formula, space group, system, theory, remark, result
Y4Bi3, "I-43d, No. 220", -, ML-r2SCAN+rVV10, -, interband ε2 (1 eV) 20
Rb3CaF5, "Fm-3m, No. 225", -, ML-r2SCAN meta-GGA, -, zero point energy 31 meV/atom
ScIrPtAl, "F-43m, No. 216", -, ML-r2SCAN meta-GGA, -, interband ε2 (0.5 eV) 53
Sn5As2Se2, "P-3m1, No. 164", -, ML-r2SCAN+rVV10, -, density 6.4 g/cm³
AgAl3As2S2, P-4m2, -, ML-r2SCAN+rVV10, -, elastic constant (C66) 22 GPa
PdP2, "Pa-3, No. 205", "C_P, growth conditions giving the lowest defect formation energy", ML-r2SCAN with HSE06 band edges, further charges may be stable, formation energy with Fermi level at valence band top (charge +1) 3.3 eV
Sb4Y11S22, C2/m, -, ML-r2SCAN meta-GGA, -, elastic constant (C12) 31 GPa
LaZnGe2, "Cmcm, No. 63", -, ML-r2SCAN meta-GGA, -, highest plasma frequency 5.6 eV
Gd3VRu2, "P4/mmm, No. 123", -, ML-r2SCAN meta-GGA, -, lowest plasma frequency 2.7 eV
Na3Ga3Sb4, I-43d, at 300 K, ML-r2SCAN meta-GGA, -, lattice thermal diffusivity 0.6 mm²/s
SrCuPS4, "I-4, No. 82", -, ML-r2SCAN+rVV10 shifted to the HSE06 gap, -, Abbe number 14
LaRu(SeO3)2Cl, "P-1, No. 2", -, ML-r2SCAN+U, -, minimum lattice thermal conductivity 0.71 W/(m K)
Cu4WSi3, "I4/mcm, No. 140", -, ML-r2SCAN meta-GGA, -, states at Fermi level 0.26 per eV per atom
Si4Ni4Sn3Sb, "R3m, No. 160", -, ML-r2SCAN meta-GGA, -, width of hyperbolic range 0.00 eV
Cmcm V2B3(010)/Pna2_1 ZnCl2(010) interface, -, -, ML-r2SCAN+rVV10 with HSE06 band edges, this method failed a lab check, hole barrier 4.1 eV
Zn0.5625Cd0.4375Se/MgS0.375Se0.625 interface (substrate: InP(110)), -, -, ML-HSE06+SOC, -, predicted second layer's gap 3.7 eV